According to ML-HSE06 hybrid DFT, Mg3FeSe4 in Pmn2_1 has a refractive index of 2.12.
At the ML-HSE06 hybrid DFT level, Y2Ti2CrCoO9 in P21 shows a refractive index of 2.25.
At the ML-r2SCAN meta-GGA level, C5H8ClNO3 in P3 shows a refractive index of 1.622.
At the ML-r2SCAN meta-GGA level, YAlTeO6 in P2 shows a refractive index of 1.89.
At the ML-HSE06 hybrid DFT level, LaO2 in R-3m shows a refractive index of 1.98.
According to ML-HSE06 hybrid DFT, TlYF6 in R-3 has a refractive index of 1.477.
According to ML-r2SCAN and r2SCAN+rVV10, Cd4ZnTe5 in I-4 has a refractive index of 2.76.
According to ML-HSE06 hybrid DFT, Cs2YBeH7 in Pnma has a refractive index of 1.80.
According to ML-HSE06, of the electrons alone, at long wavelengths, MgPt3O6 in Cmmm has a refractive index of 2.79.
According to ML-HSE06 hybrid DFT, SrAs2Se4 in C2/m has a refractive index of 3.06.
At the ML-r2SCAN meta-GGA level, MgZn3Te4 in P-43m shows a refractive index of 2.64.
At the ML-HSE06, of the electrons alone, at long wavelengths level, Ge2PuO6 in I4/m shows a refractive index of 2.00.
According to ML-r2SCAN+U and HSE06, TiGeO4 in C2/m has a refractive index of 2.10.
According to ML-HSE06, on the structure from r2SCAN+U+rVV10, of the electrons alone, at long wavelengths, PbIn2O4 in Fd-3m has a refractive index of 2.12.
At the ML-HSE06 hybrid DFT level, Sr6Rh3O14 in P3 shows a refractive index of 2.30.
At the ML-r2SCAN meta-GGA level, Li2Sn(SH)6 in P-4m2 shows a refractive index of 1.89.